Predictions of a model fitted to DFT for real and hypothetical materials.

| compound | space group | system | method | remark | result |
|---|---|---|---|---|---|
| yttrium scandate/barium titanate heterojunction grown on NdGaO$_{3}$(001) | - | - | an ML model of a dielectric-dependent hybrid with spin–orbit coupling | this method failed a lab check | band offset VBM(first layer) − VBM(second layer) -0.28 eV |
| S$_{2}$ZrO$_{8}$ | #31 | - | ML-hybrid DFT (HSE06) | - | electronic contribution to the dielectric constant 2.76 |
| P$\bar{3}$m1 MgBe$_{2}$N$_{2}$(0001) grown on P4$_{3}$2$_{1}$2 zinc diphosphide (001) | - | - | ML-r²SCAN+rVV10 with HSE06 band edges | - | band offset VBM(film) − VBM(substrate) -0.63 eV |
| K3Na3In6I8Br4 | P1 | - | ML-r²SCAN+rVV10 | - | electron band mass 0.63 m₀ |
| β-Ga$_{2}$O$_{3}$/β-Al$_{1.5}$Ga$_{0.5}$O$_{3}$ heterojunction grown on β-Ga$_{2}$O$_{3}$(010) | - | - | an ML model of a dielectric-dependent hybrid with spin–orbit coupling | this method failed a lab check | band offset VBM(first layer) − VBM(second layer) 0.13 eV |
| crystalline Zr3MoC4 on amorphous ZrO2 | - | - | ML-DFT (r2SCAN) | a learned potential made the glass | work of adhesion W$_{ad}$ for rigid separation 2.07 J m⁻² |
| Mg$_{2}$OBr$_{2}$ | #14 | (011)-oriented surface | ML-DFT (r2SCAN) | - | surface energy σ 0.37 J m⁻² |
| NiPd$_{6}$Zn$_{2}$ | #69 | neutral zinc vacancy (VZn), Zn-rich growth conditions | ML-DFT (r2SCAN) | - | formation energy 2.35 eV |
| Al0.375Ga0.625N/In0.1875Al0.6875Ga0.125N on GaN(0001) | - | - | ML-HSE06 with spin–orbit coupling | this method failed a lab check | band offset VBM(first layer) − VBM(second layer) 0.00 eV |
| Pt2Sn | P63/mmc | (11-21) surface | ML-DFT (r2SCAN) | - | surface energy σ 1.08 J m⁻² |
| amorphous As45Ge12Si11Nb32 | - | - | ML-r²SCAN with HSE06's shift | a learned potential made the glass; this method failed a lab check | predicted optical band gap E$_{g}$ from the Tauc plot 2.02 eV |
| Pr$_{2}$AlGe$_{2}$ | #127 | (201)-oriented surface | ML-DFT (r2SCAN) | - | work function φ 3.57 eV |
| YBi$_{3}$Si$_{6}$O$_{18}$ | #143 | neutral oxygen vacancy (VO), O-rich growth conditions | ML-DFT (r2SCAN) | - | formation energy 4.76 eV |
| RhGa on Si(111), with segregated Pt | - | - | ML-r²SCAN with HSE06 band edges | this method failed a lab check | Schottky barrier height for electrons 0.68 eV |
| NaMgCo$_{2}$F$_{8}$ | #71 | - | ML-hybrid DFT (HSE06) | - | electronic contribution to the dielectric constant 2.51 |
| W(110) on V2O5(001) (shcherbinaite structure) | - | - | ML-r²SCAN+rVV10 | this method failed a lab check | interface separation energy 2.53 J m⁻² |
| Zr3Sb3TePd3Rh | Cc | (11-1) surface, from the bulk band edges | ML-hybrid DFT (HSE06) | - | ionization potential 4.45 eV |
| PdTiSe2 | P21/c | (001) surface | ML-RPBE | - | RPBE ΔE$_{ads}$(*N) 1.40 eV |
| FeCuC$_{2}$ | #139 | - | ML-DFT (r2SCAN) | - | B$_{0}$ 189 GPa |
| amorphous Ge21Se60Te19 | - | - | ML-r²SCAN+rVV10 | a learned potential made the glass | Young's modulus E 14.7 GPa |
| Ba17Ca3Mg13Zn7 | P4/mmm | - | ML-DFT (r2SCAN) | - | ω$_{p}$ 2.39 eV |
| TiTeS bilayer | - | - | ML-r²SCAN+rVV10 | this method failed a lab check | separation energy per unit area 0.319 J m⁻² |
| La$_{2}$Pt$_{4}$Al$_{3}$Si | #115 | - | ML-DFT (r2SCAN) | - | ω$_{p}$ 4.05 eV |
| AgZn$_{2}$F$_{5}$ | #63 | - | ML-r²SCAN0 | - | electronic contribution to the dielectric constant 2.30 |
| Cs$_{6}$Sc$_{4}$Te$_{4}$S$_{5}$ | #12 | - | ML-DFT (r2SCAN) | - | high-frequency dielectric constant ε$_{∞}$ (r2SCAN) 4.32 |
| amorphous Si53Th25Al22 oxide | - | - | ML-DFT (r2SCAN) | a learned potential made the glass | formation energy -3.08 eV/atom |
| SrBe$_{15}$Al$_{2}$SeS$_{18}$ | #6 | - | ML-r²SCANh | - | predicted bandgap 4.00 eV |
| RbRh$_{3}$S$_{5}$ | #12 | - | ML-hybrid DFT (HSE06) | - | predicted bandgap 1.28 eV |
| amorphous Ga19Ge3Se55Te23 | - | - | ML-r²SCAN+D3 | a learned potential made the glass | formation energy -0.23 eV/atom |
| amorphous Sc66B21Ge13 oxide | - | - | ML-r²SCAN with HSE06's shift | a learned potential made the glass; this method failed a lab check | predicted optical band gap E$_{g}$ from the Tauc plot 5.60 eV |
| amorphous Ge67Al16Lu13Bi4 oxide | - | - | ML-DFT (r2SCAN) | a learned potential made the glass | dielectric constant κ (static) 8.6 |
| Ga$_{3}$Tl(IO$_{2}$)$_{4}$(IO$_{3}$)$_{16}$ | #1 | - | ML-DFT (r2SCAN) | - | shear modulus 21.0 GPa |